{"formula": "AgScO(SO4)", "sg": "C2/c, No. 15", "xc": "ML-r2SCAN+SOC", "valence spin splitting [meV]": 0.0}
{"formula": "Cs2KAs2Cl9", "sg": "P321", "xc": "ML-r2SCAN+SOC", "valence spin splitting [meV]": 0.1}
{"formula": "Li3Zn2F7", "sg": "Cmc21", "xc": "ML-r2SCAN+SOC", "valence spin splitting [meV]": 0.0}
{"formula": "K2ZrSi4Mo3O19", "sg": "P-43m, No. 215", "xc": "ML-r2SCAN+SOC", "valence spin splitting [meV]": 0.0}
{"formula": "Ba2GeS4", "sg": "I4/mmm, No. 139", "xc": "ML-r2SCAN+SOC", "valence spin splitting [meV]": 0.0}
{"formula": "Na3AlTe3", "sg": "Cmce", "xc": "ML-r2SCAN+SOC", "valence spin splitting [meV]": 0.0}
{"formula": "RbBi(SeO4)2", "sg": "Ibam, No. 72", "xc": "ML-r2SCAN+SOC", "valence spin splitting [meV]": 0.0}
{"formula": "C13H13Ta3O2", "sg": "P21, No. 4", "xc": "ML-r2SCAN+SOC", "valence spin splitting [meV]": 5.3}
{"formula": "K3Na2LiMoO6", "sg": "R3, No. 146", "xc": "ML-r2SCAN+SOC", "valence spin splitting [meV]": 0.5}
{"formula": "Lu4Sn2H6PbN4O3", "sg": "R3, No. 146", "xc": "ML-r2SCAN+SOC", "valence spin splitting [meV]": 16.7}
{"formula": "CdBi2O5", "sg": "P-1", "xc": "ML-r2SCAN+SOC", "valence spin splitting [meV]": 0.0}
{"formula": "Bi2Cl4", "sg": "Pbca, No. 61", "xc": "ML-r2SCAN+SOC", "valence spin splitting [meV]": 0.0}
{"formula": "KInSiS4", "sg": "I-4, No. 82", "xc": "ML-r2SCAN+SOC", "valence spin splitting [meV]": 3.6}
{"formula": "RbNa2Ca2Br7", "sg": "Imm2, No. 44", "xc": "ML-r2SCAN+SOC", "valence spin splitting [meV]": 0.2}
{"formula": "K3Sn4Cl3O19", "sg": "P312, No. 149", "xc": "ML-r2SCAN+SOC", "valence spin splitting [meV]": 0.0}
{"formula": "Li3Na3PbCl8", "sg": "R-3m, No. 166", "xc": "ML-r2SCAN+SOC", "valence spin splitting [meV]": 0.0}
{"formula": "Cd2TeSe", "sg": "P21", "xc": "ML-r2SCAN+SOC", "valence spin splitting [meV]": 0.1}
{"formula": "Rb4SrCa3Hf3F24", "sg": "Cmcm, No. 63", "xc": "ML-r2SCAN+SOC", "valence spin splitting [meV]": 0.0}
{"formula": "K2YIO6", "sg": "Fm-3m, No. 225", "xc": "ML-r2SCAN+SOC", "valence spin splitting [meV]": 0.0}
{"formula": "Cs2RaNbVCd2O9", "sg": "Pc, No. 7", "xc": "ML-r2SCAN+SOC", "valence spin splitting [meV]": 1.1}
{"formula": "TaAsPCl13", "sg": "Cmc21, No. 36", "xc": "ML-r2SCAN+SOC", "valence spin splitting [meV]": 1.8}
{"formula": "AgDyO2", "sg": "C2/m, No. 12", "xc": "ML-r2SCAN+SOC", "valence spin splitting [meV]": 0.0}
{"formula": "NaF", "sg": "Pa-3, No. 205", "xc": "ML-r2SCAN+SOC", "valence spin splitting [meV]": 0.0}
{"formula": "Cs2Rb3As10P5O40", "sg": "C2/c, No. 15", "xc": "ML-r2SCAN+SOC", "valence spin splitting [meV]": 0.0}
{"formula": "IFCl", "sg": "P1, No. 1", "xc": "ML-r2SCAN+SOC", "valence spin splitting [meV]": 39.9}
{"formula": "Ba6Ca3As7P", "sg": "P21/c", "xc": "ML-r2SCAN+SOC", "valence spin splitting [meV]": 0.0}
{"formula": "Ba10V6Sn2B2Cl2O29", "sg": "C2/c, No. 15", "xc": "ML-r2SCAN+SOC", "valence spin splitting [meV]": 0.0}
{"formula": "CaPbTeO6", "sg": "P42nm, No. 102", "xc": "ML-r2SCAN+SOC", "valence spin splitting [meV]": 0.1}
{"formula": "RuSbS", "sg": "Pbca, No. 61", "xc": "ML-r2SCAN+SOC", "valence spin splitting [meV]": 0.0}
{"formula": "RbAg2ScV2O8", "sg": "P-1, No. 2", "xc": "ML-r2SCAN+SOC", "valence spin splitting [meV]": 0.0}
{"formula": "BaLaO2Cl", "sg": "P4mm, No. 99", "xc": "ML-r2SCAN+SOC", "valence spin splitting [meV]": 4.0}
{"formula": "CsSrI3", "sg": "Cmcm, No. 63", "xc": "ML-r2SCAN+SOC", "valence spin splitting [meV]": 0.0}